Formula & Symmetry & System & Functional & Remark & Result \\
\hline
PtAl₂/InAs(100) contact & - & - & ML-r2SCAN with HSE06 band edges & this method failed a lab check & n-type barrier height -0.37 eV \\
CaMgO₂(001) surface & P4/nmm, #129 & from the bulk band edges & ML-DFT-r2SCAN & - & ionization energy 4.51 eV \\